A fitted model's guesses (not simulated directly):

ML-r²SCAN run on In26BN27 (F-43m) finished: minimum lattice thermal conductivity = 1.05 W/(m K)
ML-r²SCAN run on Mo2NbSi2 (P4/mbm) finished: size of the spin polarisation at Fermi level = 2.4 %